Neural-network predictions for possibly hypothetical materials (not calculations)

With ML-DFT-r2SCAN, we obtain for Ca2CrAuN [P4/mmm, No. 123] a lowest plasma frequency of 2.46 eV.

Calculations on Ba3LiGa5Si2 [Pnnm] with ML-DFT-r2SCAN yield a lowest plasma frequency of 1.03 eV.

With ML-DFT-r2SCAN, we obtain for Y3ZnAl3Si2 [P-62m] a lowest plasma frequency of 2.71 eV.

Calculations on Mg2IrPd8W [Pmmm] with ML-DFT-r2SCAN yield a lowest plasma frequency of 2.51 eV.